# Values estimated by a neural network for possibly hypothetical materials (not first-principles results)

Crystal; Functional; Remark; Result
junction between AlGaP (Al content 81.25%) and AlGaP (Al content 50%), pseudomorphic on GaAs(001); ML-HSE06 + SOC; this method failed a lab check; ΔE_v (Al0.8125Ga0.1875P relative to Al0.5Ga0.5P) -0.19 eV
junction between InAlP (In content 25%) and GaAsP (P content 18.75%), pseudomorphic on GaAs(110); ML-HSE06 + SOC; this method failed a lab check; ΔE_v (In0.25Al0.75P relative to GaAs0.8125P0.1875) -0.78 eV
junction between InGaAs (In content 68.75%) and In0.25Al0.125Ga0.625As, pseudomorphic on AlAs0.8125P0.1875(001); ML-HSE06 + SOC; this method failed a lab check; ΔE_v (In0.6875Ga0.3125As relative to In0.25Al0.125Ga0.625As) 0.21 eV
CdSe0.125Te0.875/Hg0.3125Cd0.6875Te on CdTe(001); ML-HSE06 + SOC; this method failed a lab check; ΔE_v (CdSe0.125Te0.875 relative to Hg0.3125Cd0.6875Te) -0.19 eV
junction between SiGe (Ge content 43.75%) and In0.0625Al0.8125Ga0.125As0.1875P0.8125, pseudomorphic on GaAs(001); ML-HSE06 + SOC; this method failed a lab check; ΔE_v (Si0.5625Ge0.4375 relative to In0.0625Al0.8125Ga0.125As0.1875P0.8125) 0.88 eV
junction between GaAs and GaAsP (P content 12.5%), pseudomorphic on In0.375Al0.3125Ga0.3125P(110); ML-HSE06 + SOC; this method failed a lab check; ΔE_v (GaAs relative to GaAs0.875P0.125) 0.09 eV
junction between AlGaP (Al content 12.5%) and AlGaP (Al content 68.75%), pseudomorphic on Al0.125Ga0.875P(001); ML-HSE06 + SOC; this method failed a lab check; ΔE_v (Al0.125Ga0.875P relative to Al0.6875Ga0.3125P) 0.33 eV
ZnO/In0.125Ga0.875N on GaN(0001); ML-HSE06 + SOC; this method failed a lab check; ΔE_v (ZnO relative to In0.125Ga0.875N) -0.05 eV
junction between InAlSb (In content 6.25%) and AlSb, pseudomorphic on GaSb(110); ML-HSE06 + SOC; this method failed a lab check; ΔE_v (In0.0625Al0.9375Sb relative to AlSb) 0.07 eV
junction between In0.5Al0.1875Ga0.3125As and InAsP (P content 75%), pseudomorphic on GaSb(110); ML-HSE06 + SOC; this method failed a lab check; ΔE_v (In0.5Al0.1875Ga0.3125As relative to InAs0.25P0.75) 0.23 eV
junction between InAlAs (In content 81.25%) and In0.25Al0.75As0.375Sb0.625, pseudomorphic on InP(001); ML-HSE06 + SOC; this method failed a lab check; ΔE_v (In0.8125Al0.1875As relative to In0.25Al0.75As0.375Sb0.625) -0.36 eV
junction between In0.0625Al0.8125Ga0.125P and Si0.21875Ge0.6875Sn0.09375, pseudomorphic on Si0.625Ge0.375(001); ML-HSE06 + SOC; this method failed a lab check; ΔE_v (In0.0625Al0.8125Ga0.125P relative to Si0.21875Ge0.6875Sn0.09375) -1.58 eV
junction between InP and In0.8125Al0.1875As0.0625P0.9375, pseudomorphic on InAs0.375P0.625(001); ML-HSE06 + SOC; this method failed a lab check; ΔE_v (InP relative to In0.8125Al0.1875As0.0625P0.9375) -0.01 eV
junction between In0.3125Ga0.6875As0.125Sb0.875 and MgS, pseudomorphic on InAs(110); ML-HSE06 + SOC; this method failed a lab check; ΔE_v (In0.3125Ga0.6875As0.125Sb0.875 relative to MgS) 2.52 eV
junction between CdS0.375Se0.5625Te0.0625 and CdSeTe (Te content 25%), pseudomorphic on GaSb(110); ML-HSE06 + SOC; this method failed a lab check; ΔE_v (CdS0.375Se0.5625Te0.0625 relative to CdSe0.75Te0.25) -0.39 eV
junction between In0.625Al0.375As0.875Sb0.125 and In0.75Al0.25P0.3125Sb0.6875, pseudomorphic on InAs(110); ML-HSE06 + SOC; this method failed a lab check; ΔE_v (In0.625Al0.375As0.875Sb0.125 relative to In0.75Al0.25P0.3125Sb0.6875) -0.43 eV
InAs/Hg0.5Zn0.25Mg0.25Se on ZnTe(110); ML-HSE06 + SOC; this method failed a lab check; ΔE_v (InAs relative to Hg0.5Zn0.25Mg0.25Se) 0.63 eV
junction between SiGe (Ge content 37.5%) and SiGe (Ge content 6.25%), pseudomorphic on Si0.5Ge0.5(001); ML-HSE06 + SOC; this method failed a lab check; ΔE_v (Si0.625Ge0.375 relative to Si0.9375Ge0.0625) 0.15 eV
In0.8125Ga0.1875P/InP on GaAs(001); ML-HSE06 + SOC; this method failed a lab check; ΔE_v (In0.8125Ga0.1875P relative to InP) -0.06 eV
junction between InGaAs (In content 81.25%) and GaAsP (P content 37.5%), pseudomorphic on InP(001); ML-HSE06 + SOC; this method failed a lab check; ΔE_v (In0.8125Ga0.1875As relative to GaAs0.625P0.375) 0.00 eV
Zn0.375Cd0.625Se/AlAs0.5625Sb0.4375 on GaAs(001); ML-HSE06 + SOC; this method failed a lab check; ΔE_v (Zn0.375Cd0.625Se relative to AlAs0.5625Sb0.4375) -1.01 eV
junction between InSb and InAlSb (In content 81.25%), pseudomorphic on InP(001); ML-HSE06 + SOC; this method failed a lab check; ΔE_v (InSb relative to In0.8125Al0.1875Sb) 0.15 eV
junction between In0.8125Al0.1875As0.875Sb0.125 and Al0.0625Ga0.9375As0.1875Sb0.8125, pseudomorphic on GaAs(001); ML-HSE06 + SOC; this method failed a lab check; ΔE_v (In0.8125Al0.1875As0.875Sb0.125 relative to Al0.0625Ga0.9375As0.1875Sb0.8125) -0.54 eV
junction between AlAs and Zn0.9375Mg0.0625S0.3125Se0.6875, pseudomorphic on InP(110); ML-HSE06 + SOC; this method failed a lab check; ΔE_v (AlAs relative to Zn0.9375Mg0.0625S0.3125Se0.6875) 0.62 eV